Estimated by a model fitted to DFT

At the ML-predicted r²SCAN+rVV10 level, tetragonal W5Si3 (100)/cubic NaF (100) (remark: this method failed a lab check: work of separation) shows a work of separation (WoS) of 0.62 J m-2.